Approximate values: calculated results with some random noise added.

Method: approximate HSE; property: transition level above valence band (+1/0); structure: phosphorus incorporated on the germanium sublattice complexed with aluminum incorporated on the germanium sublattice (P_Ge–Al_Ge) in quartz-type GeO2; value: 0.8 eV.
Modelling yttrium incorporated on the hafnium sublattice complexed with nitrogen incorporated on the oxygen sublattice (Y_Hf–N_O) in polar orthorhombic HfO2 (Pca2_1) with approximate HSE, one finds that the transition level above valence band (+2/+1) is about 1.45 eV.
With approximate HSE, the transition level above valence band (+1/0) for Al on Ga's site next to N on O's site in beta-Ga2O3 (C2/m) is about 1.68 eV.
Approximate r²SCAN | F on O's site next to Ge on La's site in hexagonal La2O3 (P-3m1) | transition level above valence band (+2/0) | about 2.6 eV
The approximate r²SCAN prediction for the transition level above valence band (+1/0) of a sulfur vacancy complexed with chlorine incorporated on the sulfur sublattice (V_S–Cl_S) in zinc-blende ZnS (remark: the host may rearrange around Cl_S–v_S(0)) is about 1.8 eV.
With the approximate r²SCAN functional, the transition level above valence band (-1/-2) for Ti on Hf's site next to a vacancy of O in monoclinic HfO2 (P21/c) works out to about 4.24 eV.
Using approximate HSE, we find that the transition level above valence band (0/-1) for a zinc vacancy (V_Zn) in ZnTe (F-43m) is about 0.20 eV.
Here the transition level above valence band (+1/0) for an aluminum vacancy complexed with zirconium incorporated on the aluminum sublattice (V_Al–Zr_Al) in wurtzite AlN (P6_3mc) is given by approximate PBE0 as 1.4 eV.
For P on Te's site next to a vacancy of Te in zinc-blende CdTe (F-43m) (remark: the host may rearrange around P_Te–v_Te(-1)), the transition level above valence band (+1/-1) at the approximate HSE level of theory is about 1.35 eV.
